1. amorphous Y84S16 oxynitride with 26% N: ML-HSE06 (remark: a learned potential made the glass) estimated Eg (with band tails) 3.66 eV
2. amorphous Si0.5Sc0.35Al0.15O1.75: ML-HSE06 (remark: a learned potential made the glass) estimated Eg (with band tails) 5.58 eV